Surrogate-model predictions.

With ML-r2SCAN+rVV10 shifted to the HSE06 gap, we obtain for C16H14CoN6S4 (No. 2) an estimated absorption onset relative to the band gap of 0.098 eV. With ML-r2SCAN, we obtain for CaPdO3 (No. 148) a stiffness coefficient c12 of 127 GPa. With ML-r2SCAN+rVV10, we obtain for CaSb3O4Br3 (I4mm) an E of 67 GPa. Calculations on Ba3Rh4Mg4 (I-43m) with ML-r2SCAN yield an ε2^inter(0.75 eV) of 45.3. Calculations on BaGe4O9 (P321) with ML-r2SCAN+rVV10 yield an E of 131 GPa. With ML-r2SCAN, we obtain for GdLu3Sc8N12 (No. 14) an energy difference from the first conduction band to the next with the same spin of 0.30 eV. Calculations on MgH2V4O12 (No. 14) with ML-r2SCAN yield a zero-point energy of 102 meV atom⁻¹. Calculations on Ca2InBiS5 (No. 36) with ML-r2SCAN yield a bandgap calculated with spin–orbit coupling (SOC) of 1.66 eV.